Q: What does ML-r2SCAN meta-GGA give for the Ba3Cu4Si2 (131) surface (#65)?
A: The work function is 2.69 eV.